Estimated by a model fitted to DFT

1. zinc-blende ZnTe, vacancy-Se pair (V_Te–Se_Te): ML-estimated DFT-HSE06 complex binding energy (Se_Te⁰ + V_Te⁺² → (Se_Te–V_Te)⁺², energy released on pairing) 0.11 eV
2. HfO2 in Pca21, In migration by the interstitial mechanism, polar orthorhombic, charge +1: estimated DFT-r2SCAN migration barrier 1.67 eV
3. wurtzite BeO in P6₃mc, N-La pair (N_O–La_Be): ML-predicted DFT-HSE06 complex binding energy (neutral pair from neutral constituents, energy released on pairing) 6.74 eV
4. wurtzite GaN in P63mc, As on N's site next to interstitial F: surrogate DFT-HSE06 (remark: shallow levels aren't counted) trap level E_t − E_v (+2/+1) 0.61 eV
5. SiC in F-43m, Sn migration by the vacancy mechanism, 3C, on Si's site, paired with a vacancy of Si, charge +2: ML-estimated DFT-HSE06 migration barrier 7.61 eV
6. rhombohedral LaAlO3 in R-3c, F on O's site next to interstitial Be: ML-predicted DFT-HSE06 complex binding energy (F_O⁺¹ + Beᵢ⁰ → (F_O–Beᵢ)⁺¹, energy released on pairing) 0.3 eV
7. GaP in F4̄3m, interstitial Lu diffusion, zinc-blende, singly positive: ML-predicted DFT-r2SCAN migration barrier 1.41 eV
8. wurtzite AlN in P63mc, P on N's site next to Zr on Al's site: ML-DFT-HSE06 (remark: shallow levels aren't counted) trap level E_t − E_v (+4/+3) 0.02 eV
9. beta-Ga₂O₃ in C2/m, Ni-Re pair (Niᵢ–Re_Ga): ML-estimated DFT-HSE06 (remark: shallow levels aren't counted) trap depth E_c − E_t (+2/+1) 1.28 eV
10. Cu₂O in Pn3̄m, Na-In pair (Naᵢ–In_Cu): ML-DFT-HSE06 complex binding energy (In_Cu⁰ + Naᵢ⁺¹ → (In_Cu–Naᵢ)⁺¹, energy released on pairing) 0.04 eV
11. zircon-type HfSiO₄, Mg-Hf pair (Mg_Si–Hf_O): ML-predicted DFT-HSE06 (remark: shallow levels aren't counted) trap depth E_c − E_t (-3/-4) 0.51 eV
12. cassiterite (SnO₂), Ni-Ca pair (Ni_Sn–Ca_Sn): ML-predicted DFT-HSE06 complex binding energy (neutral pair from neutral constituents, energy released on pairing) 1.15 eV
13. zinc-blende Si₀.₅Ge₀.₅, Mg-As pair (Mg_Ge–As_Si), an ordered alloy: estimated DFT-HSE06 complex binding energy (neutral pair from neutral constituents, energy released on pairing) 1.85 eV
14. baddeleyite (ZrO₂), W-Mg pair (W_Zr–Mg_Zr): ML-DFT-HSE06 (remark: shallow levels aren't counted) trap depth E_c − E_t (0/-1) 1.81 eV
15. InGaZnO₄ in P2/m, vacancy-Y pair (V_In–Y_In), an ordered alloy: ML-DFT-HSE06 (remark: shallow levels aren't counted) trap level E_t − E_v (+1/0) 0.62 eV
16. low quartz (SiO₂), Sc-Ga pair (Sc_Si–Ga_Si): estimated DFT-HSE06 (remark: shallow levels aren't counted) trap level E_t − E_v (-1/-2) 3.27 eV
17. 2H-MoS₂ in P6₃/mmc, Re-Ca pair (Re_Mo–Ca_Mo): ML-DFT-HSE06 (remark: shallow levels aren't counted) trap level E_t − E_v (0/-1) 0.21 eV
18. cubic Y₂O₃ in Ia3̄, Nb-C pair (Nb_Y–C_O): ML-estimated DFT-HSE06 (remark: shallow levels aren't counted) trap level E_t − E_v (0/-1) 4.43 eV
19. zinc-blende ZnS in F4̄3m, Be-Sb pair (Beᵢ–Sb_Zn): surrogate DFT-HSE06 (remark: shallow levels aren't counted) trap level E_t − E_v (+1/-1) 2.83 eV
20. A-La₂O₃, N-Cu pair (Nᵢ–Cu_La): surrogate DFT-HSE06 complex binding energy (neutral pair from neutral constituents, energy released on pairing) 2.92 eV
21. c-Si, vanadium interstitial adjacent to a substitutional Bi dopant: ML-estimated DFT-HSE06 (remark: shallow levels aren't counted) trap level E_t − E_v (+1/0) 0.81 eV
22. InP in F-43m, He migration by the interstitial mechanism, zinc-blende, charge +2: ML-estimated DFT-HSE06 migration barrier 1.11 eV
23. C-type Sc₂O₃, Ni-As pair (Niᵢ–As_Sc): surrogate DFT-HSE06 (remark: shallow levels aren't counted) trap level E_t − E_v (0/-2) 4.32 eV
24. anatase (TiO₂), vacancy-Si pair (V_Ti–Si_Ti): ML-estimated DFT-HSE06 complex binding energy (Si_Ti⁺¹ + V_Ti⁰ → (Si_Ti–V_Ti)⁺¹, energy released on pairing) 0.74 eV
25. CdTe in F-43m, Ca migration by the interstitial mechanism, zinc-blende, charge +2: surrogate DFT-r2SCAN migration barrier 1.01 eV
26. zinc-blende GaAs, Se-F pair (Se_As–F_As): ML-predicted DFT-HSE06 (remark: shallow levels aren't counted) trap level E_t − E_v (+1/-1) 1.03 eV
27. θ-Al2O3 in C2/m, interstitial Be next to interstitial N: ML-predicted DFT-HSE06 complex binding energy (Beᵢ⁺² + Nᵢ⁺¹ → (Beᵢ–Nᵢ)⁺³, energy released on pairing) -0.99 eV
28. rock-salt MgO, Cl-Fe pair (Clᵢ–Fe_Mg): estimated DFT-HSE06 complex binding energy (Fe_Mg⁻¹ + Clᵢ⁻¹ → (Fe_Mg–Clᵢ)⁻², energy released on pairing) 0.31 eV
29. B4 ZnO, S-P pair (S_O–P_O): ML-predicted DFT-HSE06 complex binding energy (P_O⁰ + S_O⁰ → (P_O–S_O)⁰, energy released on pairing) 0.3 eV
30. bixbyite In₂O₃, Zn-S pair (Zn_In–S_O): surrogate DFT-HSE06 complex binding energy (S_O⁰ + Zn_In⁻¹ → (S_O–Zn_In)⁻¹, energy released on pairing) 0.66 eV
31. GaSb in F-43m, Ru migration by the interstitial mechanism, zinc-blende, charge +1: ML-estimated DFT-r2SCAN migration barrier 0.74 eV
32. cubic diamond (C), Ni-Sn pair (Niᵢ–Sn_C): ML-predicted DFT-HSE06 complex binding energy (n-type limit, E_F = E_c, energy released on pairing) 1.01 eV